A fitted model's guesses for known or invented materials:

- Sc4Zr2SiS5 (P-3m1): ML-r2SCAN predicted bandgap 0.0 eV
- CoTaO3(SO4) (Pmn21): ML-r²SCAN+U+rVV10 predicted bandgap 2.0 eV
- Li4SnO4 (Cmcm): ML-r²SCAN+U predicted bandgap 3.5 eV
- Lu30AlGaTe8Se8O32 (R3m): ML-r2SCAN predicted bandgap 1.6 eV